Neural-network predictions for materials that may not exist (not simulated directly):

| compound | symmetry | method | hole density of states mass [m_e] |
|---|---|---|---|
| CrTi3Sb2(PO4)6 | P1 | ML-r²SCAN+U | 10.2 |
| triclinic C22H28Cl4Br4O2PtS2 | P-1, triclinic | ML-r²SCAN+rVV10 | 10.1 |
| PbAl2Si2O8 | C2/c | ML-DFT-r2SCAN | 10.4 |
| orthorhombic GeSi2N4 | Pnma, orthorhombic | ML-DFT-r2SCAN | 2.55 |
| FrBiSnTe3 | P21/m | ML-r²SCAN+rVV10 | 2.79 |
| K4Rh3IrS8 | R-3m | ML-DFT-r2SCAN | 5.0 |
| orthorhombic Sb2SSe2 | Pnma, orthorhombic | ML-r²SCAN+rVV10 | 0.87 |
| tetragonal ErBi2O4I | P4/mmm, tetragonal | ML-DFT-r2SCAN | 2.92 |
| monoclinic CuAu2TaTe4 | C2, monoclinic | ML-r²SCAN+rVV10 | 0.77 |
| trigonal SrPtWO6 | P-31c, trigonal | ML-DFT-r2SCAN | 5.2 |
| monoclinic MgTi2O4 | P2_1/m, monoclinic | ML-r²SCAN+U | 8.8 |
| monoclinic PoGeN4 | Cm, monoclinic | ML-DFT-r2SCAN | 2.61 |
| orthorhombic CaNi3F8 | C222, orthorhombic | ML-r²SCAN+U | 10.6 |
| PuH6Se8N5O2F8 | C2/c | ML-r²SCAN+rVV10 | 9.4 |
| triclinic K5Ba3Hg2Mo5I12Cl18 | P-1, triclinic | ML-r²SCAN+U+rVV10 | 4.2 |
| CoGa2VO6 | P1 | ML-r²SCAN+U | 9.9 |
| Rb3CeY2Te6 | C2/m | ML-r²SCAN+rVV10 | 20.1 |
| monoclinic C12H14N2O4Se | Pc, monoclinic | ML-r²SCAN+rVV10 | 8.5 |
| tetragonal Ag6GeO4(SO4) | I4_1/amd, tetragonal | ML-HSE06+SOC | 1.23 |
| RbAg2GaF8 | P-1 | ML-r²SCAN+U | 10.0 |
| monoclinic Na4CoSiO6 | C2, monoclinic | ML-r²SCAN+U | 7.0 |
| cubic LiBa4Pu3O12 | Im-3m, cubic | ML-r²SCAN+U | 6.4 |
| orthorhombic TbCe2Te2H3F2 | Amm2, orthorhombic | ML-DFT-r2SCAN | 9.2 |
| orthorhombic KH4Cl | Pmmn, orthorhombic | ML-DFT-r2SCAN | 5.3 |
| Rb5US5 | C2/m | ML-r²SCAN+rVV10 | 19.8 |
| Hg3PCl3 | Pm | ML-r²SCAN+rVV10 | 1.63 |
| monoclinic UI3F | C2/m, monoclinic | ML-r²SCAN+rVV10 | 5.1 |
| trigonal Ag3LaU2S9 | P-3m1, trigonal | ML-DFT-r2SCAN | 2.17 |
| AsIrSeSF2 | C222 | ML-r²SCAN+rVV10 | 2.41 |
| Sr2BiNbO6 | C2/m | ML-DFT-r2SCAN | 0.89 |
| monoclinic Sr2SiSe2S2 | P2_1/m, monoclinic | ML-r²SCAN+rVV10 | 1.23 |
| monoclinic ordered AlTeBr0.5I0.5 | Cm, monoclinic | ML-r²SCAN+rVV10 | 1.87 |